A fitted model's guesses for materials that may not exist:

## ZnLaGe (10-12) surface (P-6m2, #187)
ML-r2SCAN results
adsorption energy of F by r2SCAN: -2.71 eV

## Ti2ZrSb (0 1 0) surface (Cmcm, #63)
ML-RPBE results
adsorption energy of C by RPBE: 2.46 eV

## Sc3ZrN3 (Cm), (001) surface
ML-RPBE results
adsorption energy of O by RPBE: -3.35 eV

## CrRh3La2 (11-23) surface (R-3m, #166)
ML-RPBE results
adsorption energy of CO by RPBE: -2.19 eV

## AlRh4RbS6 (1 0 0) surface (P21, #4)
an ML model of the study of adsorption in HSE06+D4 (starting from r²SCAN's structures) results
adsorption energy of CO by HSE06+D4: -1.28 eV

## SrY2Zn3 (Cmcm), (100) surface
ML-RPBE results
adsorption energy of H by RPBE: -0.61 eV

## VCaGe3 (0 1 0) surface (Cmcm, #63)
an ML model of the study of adsorption in HSE06+D4 (starting from r²SCAN's structures) results
adsorption energy of S by HSE06+D4: -1.49 eV

## Cu2HfAs2 (0 1 1) surface (Pnma, #62)
ML-RPBE results
adsorption energy of O by RPBE: -0.48 eV

## RuC2 (Pnnm), (321) surface
ML-RPBE results
adsorption energy of CO by RPBE: -1.30 eV

## Y3C2 (0001) surface (P-3m1, #164)
ML-r2SCAN results
adsorption energy of F by r2SCAN: -3.39 eV

## CdCr2Se4 (cadmium selenochromite) (C2/m, #12), (0 1 0) surface plane
ML-RPBE results
adsorption energy of H by RPBE: 0.36 eV

## Ag4MgY5 (0 0 1) surface (P4/mmm, #123)
ML-RPBE results
adsorption energy of H by RPBE: -0.62 eV

## Au5Mn3 (10-11) surface (P-62m, #189)
an ML model of the study of adsorption in HSE06+D4 (starting from r²SCAN's structures) results
adsorption energy of CO by HSE06+D4: -0.87 eV

## CoFeBi2O6 (8-3-52) surface (R-3, #148)
ML-BEEF-vdW, on RPBE's structures results
adsorption energy of H by BEEF-vdW: -0.87 eV

## CeHBrCl (21-30) surface (P63mc, #186)
an ML model of the study of adsorption in HSE06+D4 (starting from r²SCAN+rVV10's structures) results
adsorption energy of CO by HSE06+D4: -0.59 eV

## Cu3ZnMn12N4 (0 1 0) surface (Cmmm, #65)
ML-RPBE results
adsorption energy of CO by RPBE: -1.11 eV

## Pb5Rh4 (0 0 1) surface (Fmmm, #69)
ML-RPBE results
adsorption energy of CO by RPBE: -1.51 eV

## CrSc3Pu4O16 (1 -2 1) surface (P1, #1)
ML-r2SCAN results
adsorption energy of H by r2SCAN: -1.66 eV

## Au7AgAl3Y2Ca (10-14) surface (R3m, #160)
ML-RPBE results
adsorption energy of O by RPBE: -1.42 eV

## Be5GaSc2 (0 1 2) surface (Cmcm, #63)
ML-RPBE results
adsorption energy of OH by RPBE: -2.03 eV

## VBrF2 (1 0 1) surface (I41/amd, #141)
an ML model of the study of adsorption in HSE06 (starting from r²SCAN's structures) results
adsorption energy of CO by HSE06: -0.33 eV

## Ta2VFe (P4/mmm), (110) surface
an ML model of the study of adsorption in HSE06+D4 (starting from r²SCAN's structures) results
adsorption energy of CO by HSE06+D4: -3.20 eV

## Hf4BeN2 (Cmcm), (110) surface
an ML model of the study of adsorption in HSE06+D4 (starting from r²SCAN's structures) results
adsorption energy of Cl by HSE06+D4: -3.26 eV

## Re3TeAs3Se2 (11-21) surface (P-31m, #162)
an ML model of the study of adsorption in HSE06 (starting from r²SCAN's structures) results
adsorption energy of C by HSE06: 3.05 eV

## Ti7VN8 (Fm-3m), (110) surface
an ML model of the study of adsorption in HSE06+D4 (starting from r²SCAN's structures) results
adsorption energy of H by HSE06+D4: -0.95 eV

## Ga5B6 (0 1 0) surface (Cmmm, #65)
an ML model of the study of adsorption in HSE06 (starting from r²SCAN's structures) results
adsorption energy of CO by HSE06: -0.34 eV

## Pt4TbBa (1 1 0) surface (F-43m, #216)
ML-RPBE results
adsorption energy of O by RPBE: -0.94 eV

## ZnCN2 (zinc carbodiimide) (I-42d, #122), (1 1 0) surface plane
an ML model of the study of adsorption in HSE06 (starting from r²SCAN's structures) results
adsorption energy of H by HSE06: 1.27 eV

## Sc2Pt9Ti3 (Cmcm), (110) surface
ML-RPBE results
adsorption energy of O by RPBE: -0.74 eV

## Pd3Al (1 1 1) surface (Pm-3m, #221)
ML-BEEF-vdW, on RPBE's structures results
adsorption energy of S by BEEF-vdW: -1.29 eV

## Ni2MnLa (1 0 0) surface (Cmcm, #63)
ML-r2SCAN results
adsorption energy of C by r2SCAN: 1.69 eV

## Mn13Au7V6 (0 1 0) surface (Cmmm, #65)
ML-r2SCAN results
adsorption energy of C by r2SCAN: 2.80 eV